Machine-learning estimates, not calculations

The (Sr_Ga–C_Ga) defect complex in wurtzite gallium nitride in P63mc was studied in ML-estimated HSE (remark: shallow levels aren't counted), where its donor ionization energy (0/+) equals 2.36 eV.